## AlN (space group P63mc), Ru on N's site
ML-HSE results
remark: further charges may be stable
(+/0) donor level above the valence band: 2.24 eV

## tin nitride (space group Fd3̄m), Si_N
ML-r2SCAN with HSE06 band edges results
remark: further charges may be stable
(+/0) donor level above the valence band: 1.63 eV

## ZnCd₃Te₄ (zinc cadmium telluride) (space group P4̄3m), Te_Zn
ML-HSE results
remark: further charges may be stable
(+/0) donor level above the valence band: 0.46 eV

## Hf₃O₃N₂ (space group Cm), Cl_O
ML-r2SCAN with HSE06 band edges results
remark: further charges may be stable
(+/0) donor level above the valence band: 3.67 eV

## silver gallium telluride (space group I4̄2d), Sr_Ag
ML-HSE results
remark: further charges may be stable
(+/0) donor level above the valence band: 1.24 eV

## YSeF (space group P21/m), interstitial Y
ML-r2SCAN with HSE06 band edges results
remark: further charges may be stable
(+/0) donor level above the valence band: 2.66 eV

## Mg₉Si₅ (magnesium silicide) (space group R32), Vac_Si
ML-HSE results
remark: further charges may be stable
(+/0) donor level above the valence band: 0.31 eV

## lutetium orthovanadate (space group I4₁/a), Ba_Lu
ML-HSE results
remark: further charges may be stable
(+/0) donor level above the valence band: 0.33 eV